{"formula": "AlHf8Pd16Rh7", "sg": "Amm2", "xc": "ML-r2SCAN", "unscreened plasma energy of the conduction electrons [eV]": 2.9}